Surrogate-model predictions

formula, symmetry, case, functional, remark, result
diamond, -, F_i-H_i complex, ML-HSE06, shallow levels aren't counted, ε(-1/-2) above the valence band maximum 5.04 eV
hexagonal La2O3, -, one Zr atom in place of a host La atom adjacent to the Cu_i defect, estimated HSE06, shallow levels aren't counted, ε(+3/+2) above the valence band maximum 1.84 eV
bulk hexagonal BN, -, nearest-neighbour pair of Nb at a site normally held by B and Y at a site normally held by B, ML-estimated HSE06, shallow levels aren't counted, -1/-2 ionization level above the VBM 5.27 eV
wurtzite AlN, P63mc, B_Al-P_N pair, ML-predicted HSE06, shallow levels aren't counted, ε(+3/+2) referenced to the valence band edge 0.54 eV
HfZrO4, Pc, "Be in place of one Zr atom next to Mg in place of one Hf atom, an ordered alloy", estimated HSE06, shallow levels aren't counted, ε(-2/-4) − E_V 1.92 eV
theta-Al2O3, C2/m, single Cl atom replacing O as a nearest neighbour of one Nb atom in place of a host Al atom, ML-estimated HSE06, shallow levels aren't counted, 0/-1 thermodynamic level (from VBM) 6.31 eV
wurtzite BeO, P63mc, Ta_Be-Li_i complex, ML-predicted HSE06, shallow levels aren't counted, thermodynamic charge transition level (+3/+2) from the valence band 3.39 eV
sinoite (Si2N2O), -, P atom occupying a N lattice site paired with a vanadium interstitial defect, surrogate HSE, shallow levels aren't counted, trap level E_t − E_v (2+/+) 2.22 eV
wurtzite GaN, -, nearest-neighbour pair of the F interstitial and a single Y atom replacing Ga, ML-HSE06, shallow levels aren't counted, 0/-1 level relative to the VBM 0.63 eV
c-In2O3, -, S_O-V_In complex, ML-HSE06, shallow levels aren't counted, E(+2/+1) − E_VBM 1.9 eV
beta-gallia, C2/m, lithium atom occupying a gallium lattice site next to vanadium in an interstitial position, ML-predicted HSE, shallow levels aren't counted, E(3+/2+) - E_VBM 0.38 eV
polar orthorhombic HfO2, Pca21, Ag_Hf-In_Hf pair, ML-estimated HSE06, shallow levels aren't counted, thermodynamic charge transition level (+1/0) from the valence band 0.52 eV